Estimates for ideal, clean interfaces

* film of In(101) (I4/mmm) on CuAlO2(10-10) (P6_3/mmc): ML-estimated r2SCAN+rVV10 (remark: this method failed a lab check: work of separation) ideal work of separation 0.55 J/m²
* film of CaAg(001) (Cmcm) on SrHg(111) (Pm-3m): ML-estimated r2SCAN+rVV10 ideal work of separation 1.29 J/m²
* film of ZnGa2O4(100) (Fd-3m) on CaMg2N2(0001) (P-3m1): ML-estimated r2SCAN+rVV10 ideal work of separation 1.69 J/m²
* film of ErMg(111) (Pm-3m) on Fe4N(100) (Pm-3m): ML-estimated r2SCAN+rVV10 ideal work of separation 3.11 J/m²
* film of Fe(110) (Im-3m) on MoS2(0001) (P6_3/mmc): ML-estimated r2SCAN+rVV10 (remark: this method failed a lab check: work of separation) ideal work of separation 1.45 J/m²
* NbB(111) (CrB type) covered by Al3Sc(111): ML-estimated r2SCAN+rVV10 (remark: this method has passed no lab check, and failed one on pairs that react) ideal work of separation 3.3 J/m²
* film of Ni3N(0001) (P6_322) on Bi2GeO5(100) (Cmc2_1): ML-estimated r2SCAN+rVV10 (remark: this method failed a lab check: work of separation) ideal work of separation 1.75 J/m²
* film of RbH(100) (Fm-3m) on LaOS(201) (Cmce): ML-estimated r2SCAN+rVV10 ideal work of separation 0.61 J/m²
* film of Au(100) (Fm-3m) on SiS2(010) (Ibam): ML-estimated r2SCAN+rVV10 (remark: this method failed a lab check: work of separation) ideal work of separation 0.35 J/m²
* film of Y5Si3(10-10) (P6_3/mcm) on La2BiO2(103) (I4/mmm): ML-estimated r2SCAN+rVV10 ideal work of separation 1.73 J/m²
* I4/mcm W5Si3(110) on Pmc21 ScAlN2(010) [wurtzite (10-10)]: ML-estimated r2SCAN+rVV10 (remark: this method failed a lab check: work of separation) ideal work of separation 2.74 J/m²
* film of YScO3(001) (Pnma) on KLaTe2(11-20) (R-3m): ML-estimated r2SCAN+rVV10 ideal work of separation 0.93 J/m²
* P-6m2 ZrTe(10-10) on F-43m TiPtSn(100): ML-estimated r2SCAN+rVV10 (remark: this method failed a lab check: work of separation) ideal work of separation 1.16 J/m²
* film of CuI(100) (F-43m) on GaSb(100) (F-43m): ML-estimated r2SCAN+rVV10 ideal work of separation 0.68 J/m²
* film of PdHg(101) (P4/mmm) on CdZnTe2(001) (P-4m2) [zincblende (100)]: ML-estimated r2SCAN+rVV10 (remark: this method failed a lab check: work of separation) ideal work of separation 0.8 J/m²
* film of FeNi3(100) (Pm-3m) on InSe(0001) (P6_3/mmc): ML-estimated r2SCAN+rVV10 (remark: this method failed a lab check: work of separation) ideal work of separation 1.47 J/m²
* film of MoO2(010) (P2_1/c) on Rb2O(110) (Fm-3m): ML-estimated r2SCAN+rVV10 (remark: this method failed a lab check: work of separation) ideal work of separation 1.07 J/m²
* film of V2GaC(0001) (P6_3/mmc) on BaMg2P2(10-11) (P-3m1): ML-estimated r2SCAN+rVV10 (remark: this method failed a lab check: work of separation) ideal work of separation 1.87 J/m²
* LaGaO3(100) (orthorhombic perovskite type) covered by Ir(001): ML-estimated r2SCAN+rVV10 (remark: this method failed a lab check: a work of adhesion's change between two substrates) ideal work of separation 1.99 J/m²
* film of CrB(010) (Cmcm) on TbZn(110) (Pm-3m): ML-estimated r2SCAN+rVV10 ideal work of separation 3.86 J/m²
* film of Pd(100) (Fm-3m) on Pr2O3(0001) (P-3m1): ML-estimated r2SCAN+rVV10 (remark: this method failed a lab check: work of separation) ideal work of separation 1.73 J/m²
* film of Nb3Si2(111) (P4/mbm) on CaAg(001) (Cmcm): ML-estimated r2SCAN+rVV10 ideal work of separation 2.04 J/m²
* film of NbAs(001) (I4_1md) on YCo5(0001) (P6/mmm): ML-estimated r2SCAN+rVV10 ideal work of separation 4.03 J/m²
* Zr-terminated SrZrO3(010) (orthorhombic perovskite type) covered by Al(001): ML-estimated r2SCAN+rVV10 (remark: this method failed a lab check: a work of adhesion's change between two substrates) ideal work of separation 1.21 J/m²